Machine-learning estimates, not calculations

Crystal & Case & Functional & Migration barrier [eV] \\
\hline
nickel & vacancy-mediated La diffusion on the Ni sublattice & surrogate DFT-r2SCAN & 1.66 \\